ML estimates for known or invented materials (not calculations).

ThGaSi (No. 191) by ML-r2SCAN => universal anisotropic index 0.59
NaH2S3 (No. 1) by ML-r2SCAN => n_max − n_min 0.360
Ra3NiTa2O9 (No. 164), at 300 K by ML-r2SCAN+U => phonon thermal diffusivity 2.28 mm²/s
GeRe2O6 (Cc) by ML-r2SCAN => m_pol (holes) 2.81 m₀
pyrochlore Mn2Sc2O7 by ML-r2SCAN+rVV10 => net magnetization 0.604 T
La2Te2HBr (No. 12) by ML-r2SCAN shifted to the HSE06 gap with spin–orbit coupling => theoretical maximum power conversion efficiency of a 0.5 μm thick solar cell from direct absorption 15.0 %
Fr2ZnI2Br4 (P1) by ML-r2SCAN+rVV10 shifted to the HSE06 gap => threshold energy for direct absorption of 10 per micrometer 3.12 eV
Ca2MoO4(TeO3) (No. 4) by ML-r2SCAN => ionic permittivity 6.5
La3Mg12Zn20In (P63/mcm) by ML-r2SCAN => DOS at the Fermi level 0.300 per eV per atom
Zn2CoMoO6 (No. 14) by ML-r2SCAN+U => ∂E_g/∂p -17 meV/GPa
Ca2CoAlO5 (No. 1) by ML-r2SCAN+U => density 3.94 g/cc
cubic V3Sb(110) deposited on cubic HfRu(100), coincidence cell 2 by ML-r2SCAN+rVV10 => work function of V3Sb minus that of HfRu -0.36 eV